Surrogate-model predictions

Q: What does ML-predicted r2SCAN+rVV10 give for hexagonal Co (10-10)/cubic KZnF3 (110) (remark: this method failed a lab check: work of separation)?
A: The work of separation per unit area is 0.89 J m⁻².

Q: What does ML-predicted r2SCAN+rVV10 give for the Cd (0001)/Y2Si2O7 (111) interface (remark: this method failed a lab check: a work of adhesion's change between two substrates)?
A: The interface separation energy is 0.55 J m⁻².

Q: What does ML-predicted r2SCAN+rVV10 give for hexagonal Ho (0001)/orthorhombic ScSi (010)?
A: The work of separation per unit area is 2.3 J m⁻².

Task: estimate the ML-predicted r2SCAN+rVV10 result for TiSi2-type RuAl2 (001)/cubic GaAs (100).
Answer: work of separation per unit area 1.84 J m⁻²

Task: estimate the ML-predicted r2SCAN+rVV10 result for tetragonal K2PdCl4 (111)/trigonal CaMg2Sb2 (0001).
Answer: work of separation per unit area 0.49 J m⁻²

Task: estimate the ML-predicted r2SCAN+rVV10 result for Fm-3m Co(111) on Im-3m K(100).
Answer: work of separation per unit area 1.15 J m⁻²

Task: estimate the ML-predicted r2SCAN+rVV10 result for trigonal ZrTe2 (0001)/orthorhombic Ag2BaSnS4 (100) (remark: this method failed a lab check: work of separation).
Answer: work of separation per unit area 0.25 J m⁻²

Q: What does ML-predicted r2SCAN+rVV10 give for β-Mo2N (001)/zinc-blende AlSb (100) (remark: this method failed a lab check: work of separation)?
A: The work of separation per unit area is 2.21 J m⁻².

Q: What does ML-predicted r2SCAN+rVV10 give for fcc Co (100)/hexagonal Sr (10-11)?
A: The work of separation per unit area is 2.09 J m⁻².

Task: estimate the ML-predicted r2SCAN+rVV10 result for orthorhombic Sr3GeO (100)/α-Ge3N4 (10-10).
Answer: work of separation per unit area 2.9 J m⁻²

Q: What does ML-predicted r2SCAN+rVV10 give for the Re (0001)/anatase-structured TiO2 (101) interface (remark: this method failed a lab check: a work of adhesion's change between two substrates)?
A: The interface separation energy is 1.29 J m⁻².

Q: What does ML-predicted r2SCAN+rVV10 give for orthorhombic Y3Ge4 (001)/fcc Ac (111)?
A: The work of separation per unit area is 1.91 J m⁻².

Task: estimate the ML-predicted r2SCAN+rVV10 result for tetragonal Ga2Te5 (100)/cubic SrF2 (111).
Answer: work of separation per unit area 0.21 J m⁻²

Q: What does ML-predicted r2SCAN+rVV10 give for P63/mmc Zr(10-11) on F-43m YNiSb(110) (remark: this method failed a lab check: work of separation)?
A: The work of separation per unit area is 2.72 J m⁻².

Q: What does ML-predicted r2SCAN+rVV10 give for cubic HoTl (110)/CsCl-type HoHg (100)?
A: The work of separation per unit area is 2.21 J m⁻².

Q: What does ML-predicted r2SCAN+rVV10 give for cubic GaAs (111)A/α-SrUO4 (01-12)?
A: The work of separation per unit area is 1.33 J m⁻².

Q: What does ML-predicted r2SCAN+rVV10 give for P63mc MoN(10-10) on P6/mmm YSi2(10-10)?
A: The work of separation per unit area is 2.66 J m⁻².

Task: estimate the ML-predicted r2SCAN+rVV10 result for Fm-3m Ir(100) on P4/nmm Bi2OS2(001) (remark: this method failed a lab check: work of separation).
Answer: work of separation per unit area 2.28 J m⁻²

Task: estimate the ML-predicted r2SCAN+rVV10 result for Pnma Ni2Si(101) on R-3m Bi2Te2S(0001) (remark: this method failed a lab check: work of separation).
Answer: work of separation per unit area 1.06 J m⁻²

Q: What does ML-predicted r2SCAN+rVV10 give for cubic LaSn3 (100)/cubic CoAl (110)?
A: The work of separation per unit area is 2.39 J m⁻².

Task: estimate the ML-predicted r2SCAN+rVV10 result for TiSi2 (010) [Cmcm]/cubic ZrN (100).
Answer: work of separation per unit area 2.36 J m⁻²

Task: estimate the ML-predicted r2SCAN+rVV10 result for TiSi2 (111) [Fddd]/cubic V3Ge (100).
Answer: work of separation per unit area 3.88 J m⁻²

Q: What does ML-predicted r2SCAN+rVV10 give for orthorhombic CaTi2O4 (001)/C40 NbGe2 (0001)?
A: The work of separation per unit area is 1.88 J m⁻².

Task: estimate the ML-predicted r2SCAN+rVV10 result for cubic ThN (100)/orthorhombic YGe3 (010).
Answer: work of separation per unit area 2.4 J m⁻²

Task: estimate the ML-predicted r2SCAN+rVV10 result for orthorhombic Cr3C2 (001)/Ruddlesden-Popper Ba2ZrS4 (001) (remark: this method failed a lab check: work of separation).
Answer: work of separation per unit area 1.64 J m⁻²

Q: What does ML-predicted r2SCAN+rVV10 give for cubic ZrRh3 (111)/hexagonal InGaO3 (0001) (remark: this method failed a lab check: work of separation)?
A: The work of separation per unit area is 2.08 J m⁻².

Task: estimate the ML-predicted r2SCAN+rVV10 result for cubic La (100)/cubic BaZrO3 (100) (remark: this method failed a lab check: work of separation).
Answer: work of separation per unit area 1.96 J m⁻²

Task: estimate the ML-predicted r2SCAN+rVV10 result for Pnma SrNbO3(010) on Pnma IrGe(011).
Answer: work of separation per unit area 2.3 J m⁻²

Task: estimate the ML-predicted r2SCAN+rVV10 result for Sr(111) on Ta-ended TaN(0001) (tungsten carbide structure) (remark: this method has passed no lab check, and failed one on pairs that react).
Answer: interface separation energy 2.3 J m⁻²

Task: estimate the ML-predicted r2SCAN+rVV10 result for Pbam Ru5Si3(110) on P63/mmc MnSb(10-10).
Answer: work of separation per unit area 2.97 J m⁻²

Task: estimate the ML-predicted r2SCAN+rVV10 result for TiAl(101) on MoB(112) (α-MoB structure) (remark: this method has passed no lab check, and failed one on pairs that react).
Answer: interface separation energy 4.23 J m⁻²

Q: What does ML-predicted r2SCAN+rVV10 give for corundum-type Mg4Nb2O9 (0001)/antifluorite Mg2Si (111)?
A: The work of separation per unit area is 1.13 J m⁻².